{"formula": "tetragonal TiMoSn", "sg": "I4/mmm", "xc": "ML-DFT-r2SCAN", "width of the photon-energy range with hyperbolic dispersion [eV]": 0.000}